Approximate values from a learned model for possibly hypothetical materials (not calculations):

Within ML-DFT (r2SCAN), amorphous HfO2 with an Y3Zr metal gate (remark: a learned potential made the glass) is found to have an unrelaxed interfacial separation energy per unit area of 3.88 J m-2. Within ML-GW (G₀W₀@HSE06), SrAg2MgF6 (P2_1/c, #14) is found to have a predicted band gap of 6.38 eV. Within ML-r2SCAN+rVV10 with HSE06 band edges, SnS monolayer supported on NiSi2(110) (remark: this method failed a lab check) is found to have an n-type Schottky barrier height of 1.14 eV. La2NiIrZn4 (001) (Amm2, #38) was studied in ML-DFT (r2SCAN), where its E_vac − E_F equals 3.20 eV. Within ML-r2SCAN+rVV10, SrIn2P2(0001)/PtP2(100) (remark: this method failed a lab check) is found to have an interface separation energy of 2.11 J m-2. Within ML-HSE06 + spin-orbit coupling, Hg0.375Cd0.625Te/In0.5Al0.125Ga0.375Sb on CdSe0.0625Te0.9375(001) (remark: this method failed a lab check) is found to have a conduction band offset of In0.5Al0.125Ga0.375Sb with respect to Hg0.375Cd0.625Te of 0.07 eV. AcZnTcO6 (P312, #149) was studied in ML-r2SCAN+U, where its electron effective mass equals 1.26 mₑ. Within ML-hybrid DFT (HSE06), Mg on Al's site in Al2SiO5 (Pnnm) (remark: further charges may be stable) is found to have a (0/-1) defect level above the top of the valence band of 1.14 eV.